Surrogate-model predictions

Calculations on Fm-3m Au(100) on Cmce LaOS(201) with ML-predicted r2SCAN+rVV10 (remark: this method failed a lab check: work of separation) yield a work of separation of 0.92 J/m².
Calculations on Fm-3m DyH2(110) on an I23 Bi12SiO20(110) substrate with ML-predicted r2SCAN+rVV10 (remark: this method failed a lab check: work of separation) yield a work of separation of 1.8 J/m².
Calculations on Cmc2_1 WP2(111) on a P6_3/mmc TaS2(0001) substrate with ML-predicted r2SCAN+rVV10 yield a work of separation of 1.09 J/m².
Calculations on Pm-3m NiAl(110) on an I4/mcm Co2B(110) substrate with ML-predicted r2SCAN+rVV10 yield a work of separation of 4.09 J/m².
Calculations on P4/mmm TiAlN2(001) [rock salt (100)] on a P-3m1 Ta2C(10-10) substrate with ML-predicted r2SCAN+rVV10 yield a work of separation of 3.27 J/m².
With ML-predicted r2SCAN+rVV10, we obtain for P-6m2 WN(0001) on a Pm-3m CuAu3(111) substrate a work of separation of 4.35 J/m².
With ML-predicted r2SCAN+rVV10, we obtain for Fd-3m Pd13Te3(100) on Fm-3m LaSb(100) a work of separation of 2.37 J/m².
Calculations on I4/mmm WSi2(110) on a Pa-3 PdSb2(111) substrate with ML-predicted r2SCAN+rVV10 yield a work of separation of 2.95 J/m².
Calculations on R-3m Bi2Se3(0001) on a F-43m GaAs(111)A substrate with ML-predicted r2SCAN+rVV10 yield a work of separation of 0.35 J/m².
Calculations on Pmmn TaNi3(100) on a P-6m2 TaN(10-10) substrate with ML-predicted r2SCAN+rVV10 yield a work of separation of 3.13 J/m².
Calculations on Cmcm TaB(010) on Fm-3m KI(100) with ML-predicted r2SCAN+rVV10 (remark: this method failed a lab check: work of separation) yield a work of separation of 0.53 J/m².
Calculations on Ca(001) on OsB2(110) (ruthenium diboride structure) with ML-predicted r2SCAN+rVV10 (remark: this method has passed no lab check, and failed one on pairs that react) yield a work of separation of 2.53 J/m².